## HfNb2Mo in P4/mmm
ML-DFT (r2SCAN) results
lowest volume plasmon energy Ep: 11.3 eV

## ThTa2SnC2 in R3m
ML-DFT (r2SCAN) results
second-order elastic constant C11: 288 GPa

## NaTaS3 in P21/m
ML-hybrid DFT (HSE06) results
predicted lowest direct bandgap: 1.44 eV

## CoFe5(VO4)6 in P-4
ML-r2SCAN+U shifted to the HSE06 gap results
direct optical absorption onset E_onset at 10 μm⁻¹: 3.39 eV

## CoIrPO6 in P-31c
ML-r2SCAN+U results
bandgap calculated with spin–orbit coupling (SOC): 0.00 eV

## BaAl5Si2 in Immm
ML-DFT (r2SCAN) results
elastic modulus: 87 GPa

## TaMn2O4 in Immm
ML-DFT (r2SCAN) results
second-order elastic constant C66: 45.5 GPa

## Mg2PdF8 in Cmcm
ML-DFT (r2SCAN) results
vib. free energy (100 K): 58.5 meV atom⁻¹

## CaSc2MgPd4 in R-3m
ML-DFT (r2SCAN) results
second-order elastic constant C12: 75 GPa

## Pd8MgNi in P4/nmm
ML-DFT (r2SCAN) results
energy gain of the FM state over the most stable alternative spin configuration: 5 meV per magnetic atom

## Li3Na2AlGe2S8 in P-1
ML-DFT (r2SCAN) results
atomisation energy per atom: 3.72 eV per atom

## SrMgRhSi in R3m
ML-r2SCAN+rVV10 results
dip reflectivity R_dip: 36.7 %

## Tl2ZnI4 in P21
ML-r2SCAN+rVV10 results
Poisson ratio: 0.312

## Sb5PtSe5S4 in Pnnm
ML-DFT (r2SCAN) results
average speed of sound: 1.81 km s⁻¹

## Na2LiTiF6 in P21/c
ML-r2SCAN+U results
predicted lowest direct bandgap: 1.91 eV

## Hf2ZrWO9 in R3m
ML-DD-r2SCANH with spin-orbit coupling results
offset of the lowest direct gap above the band gap computed with DD-r²SCANH: 0.050 eV

## film of Ba2MgWO6(100) on NdB3O6(10-1)
ML-r2SCAN+rVV10 results
minimum atom–atom distance between film and substrate: 1.95 Å

## TlS2AtO8 in C2/m
ML-r2SCAN + SOC results
α (VB spin splitting): 0.0000 eV Å

## SiNbMoO6 in P42nm
ML-r2SCAN+U and HSE06 results
magnitude of the piezoelectric charge constant under hydrostatic pressure: 2.22 pC/N

## Ba3Sr3Bi2AsP in P3121
ML-r2SCAN+rVV10 shifted to the HSE06 gap results
direct contribution to the absorption coefficient at 589 nm: 19.0 per μm

## CrGeO2(OH)2 in C2/m
ML-r2SCAN+U+rVV10 results
site magnetic moment (max.): 2.69 μB

## ScZrMoO6 in P42nm
ML-r2SCAN+U and HSE06 results
highest transverse thin-film piezoelectric coefficient e31,f: 0.308 C/m2

## HfOF2 in Pnna
ML-r2SCAN+rVV10 shifted to the HSE06 gap results
refractive index nc at 589 nm: 1.78

## Au2Ru5GeB2 in P4/mbm
ML-DFT (r2SCAN) results
interband ε2 at 2 eV: 17.5

## Ce2Zn15Sn2 in R-3m
ML-DFT (r2SCAN) results
average speed of sound: 2.87 km s⁻¹

## NiIn15Br8P8 in C2
ML-r2SCAN+rVV10 results
elastic modulus: 33.0 GPa

## Pt5HgAs in P4/mmm
ML-DFT (r2SCAN) results
C_abs/V of a small sphere in water (400–700 nm): 13.3 μm²/μm³

## amorphous Zr61Sr34Al5 oxide
ML-r2SCAN+rVV10 results
remark: a learned potential made the glass
mean coordination of the cations: 6.25

## Y2Ni2Sn in Cmmm
ML-DFT (r2SCAN) results
R at λ = 450 nm: 48.6 %

## AgCu2TiF8 in P-1
ML-DFT (r2SCAN) results
Fermi-level density of states: 0.500 per eV per atom

## Ba3CaHf5Sc15Pt8 in P4/mmm
ML-DFT (r2SCAN) results
interband ε2 at 0.5 eV: 52

## Sc3BiAl in Cmcm
ML-DFT (r2SCAN) results
longitudinal wave velocity: 4.76 km s⁻¹